# Surrogate-model predictions for materials that may not exist (not calculations)

With ML-r2SCAN, we obtain for a dilute In solute in Pd (Fm-3m) a solution energy E_sol (elemental solute reference) of -2.00 eV.

With ML-r2SCAN+U, we obtain for HfPd2CoO6 (C2/m) an estimated energy band gap of 0.07 eV.

Calculations on PdFeZr2 (P4/mmm) with ML-r2SCAN, quasi-harmonic to first order yield a direction-averaged linear expansion coefficient α_L(300 K) computed with the r2SCAN functional of 9.4 ppm/K.

Calculations on the (131) surface of Cs3PaGaCuAt12 (Cm) with ML-RPBE yield a RPBE-calculated hydrogen adsorption energy ΔE_H* of 0.25 eV.

With ML-r2SCAN, we obtain for crystalline NbTaC2 on amorphous ZrO2 with 4.5 O/nm² between them (remark: a learned potential made the glass; this method failed a lab check) an EWF of 3.79 eV.

Calculations on SiTi2Mo2S8 (Imm2) with ML-HSE06 yield an estimated energy band gap of 0.78 eV.

With ML-r2SCAN+rVV10, we obtain for RuAl(110) bonded to ScN(001) (remark: this method failed a lab check) a work of separation (WoS) of 1.95 J/m².

With ML-r2SCAN+rVV10 with HSE06 band edges, we obtain for the R-3m Bi2Te2Se(0001)/F-43m LiZnN(110) heterojunction a valence band offset ΔE_v (positive if lower in LiZnN) of -0.50 eV.

With ML-r2SCAN+U and HSE06, we obtain for VGaY2O6 (P21/c) an ε_s of 17.9.

With ML-r2SCAN, we obtain for the V_Se^{0} defect in CrTb3Se6 (Pnnm) (Se-rich) an E_form of 2.50 eV.

Calculations on Ru(0001) bonded to LaInO3(001) with ML-r2SCAN+rVV10 (remark: this method failed a lab check) yield a work of separation (WoS) of 2.11 J/m².

Calculations on amorphous Sc0.9Hf0.1O1.55 on monolayer WS2 with ML-r2SCAN with hybrid band edges (remark: a learned potential made the glass; this method failed a lab check) yield a conduction band offset ΔE_c (positive if lower in WS2) of 2.33 eV.

Calculations on La6Ni2Pd (Immm) with ML-r2SCAN yield an estimated energy band gap of 0.00 eV.

Calculations on (Eu,Mg)O_x-inserted amorphous SiO2/HfO2 (inserted cations: 75% Eu, 25% Mg) with ML-r2SCAN (remark: a learned potential made the glass; this method failed a lab check; the HfO2 is largely crystalline) yield a threshold voltage shift ΔV_th of -0.402 V.

With ML-r2SCAN+rVV10, we obtain for C5H11N2O5P (P-1) an effective mass of electrons of 8.1 m_e.

Calculations on the Se_i defect in Sc2BeSe4 (Pnma) (in the growth that favours it most) with ML-r2SCAN with HSE06 band edges (remark: further charges may be stable) yield an energy of defect formation with the Fermi level at the gap centre of 1.63 eV.

With ML-r2SCAN+rVV10, we obtain for Tl2MgC2O6 (R-3) (remark: without LO-TO splitting) a highest phonon wavenumber at q = 0 (without LO–TO splitting) of 1421 cm⁻¹.

With ML-r2SCAN, we obtain for Nb2AlC on AlGaN2(000-1) an areal energy density of the interface of -1.01 J/m².

With ML-r2SCAN, we obtain for OsO2 on F-terminated diamond(001) an areal energy density of the interface of -3.74 J/m².

With ML-r2SCAN+D3, we obtain for melt-quenched amorphous Se46S30As16Si8 (remark: a learned potential made the glass) an energy of formation of -0.10 eV atom⁻¹.

With ML-HSE06 + SOC, we obtain for HgxZn1−xS (x = 0.3125)/Ge1−xSnx (x = 0.0625) (substrate: InP(001)) (remark: this method failed a lab check) a valence band offset ΔE_v (positive if lower in Ge0.9375Sn0.0625) of -1.45 eV.

With ML-r2SCAN with hybrid band edges, we obtain for amorphous Zr0.8Si0.2O2 on monolayer MoTe2 (remark: a learned potential made the glass; this method failed a lab check) a conduction band offset ΔE_c (positive if lower in MoTe2) of 1.35 eV.

Calculations on monolayer SnO on MoSi2(110) with ML-r2SCAN+rVV10 with HSE06 band edges (remark: this method failed a lab check) yield a Schottky barrier to the conduction band of 1.62 eV.

With ML-r2SCAN+rVV10, we obtain for In2MnMg4Te8 (P-4m2) an average lattice thermal conductivity κ_L at 300 K without isotope scattering (Boltzmann transport equation, r2SCAN) of 5.3 W/m-K.